NpSr₂LiO₅ (Immm) by ML-r2SCAN+U shifted to the HSE06 gap → birefringence at long wavelengths 0.082
Ra5SrCo4F22 (Ccce) by ML-r2SCAN+U shifted to the HSE06 gap → birefringence at long wavelengths 0.029
Nb₃SrF₉ (P-1) by ML-r2SCAN shifted to the HSE06 gap → birefringence at long wavelengths 0.143
Cs7K7Cu8Ge8Te8 (Amm2) by ML-r2SCAN+rVV10 shifted to the HSE06 gap → birefringence at long wavelengths 0.236